# Surrogate-model predictions for known or invented materials (not simulated directly)

When iridium on β-Ga₂O₃(001) is calculated with ML-r²SCAN, the interface energy is 2.77 J/m².
We ran ML-r²SCAN on a neutral Li-site vacancy in Li₂HgSnTe₃S [Cm, No. 8] (Li-rich growth conditions) and found that its defect formation energy is 2.58 eV.
We ran ML-r²SCAN on Ge₀.₅₄Al₀.₄₆O₁.₇₇ glass (remark: a learned potential made the glass) and found that its static dielectric constant is 7.9.
When GaAs/GaSb on Al0.5Ga0.5Sb(001) is calculated with ML-HSE06 + SOC (remark: this method failed a lab check), the hole barrier from the first layer into the second is -0.20 eV.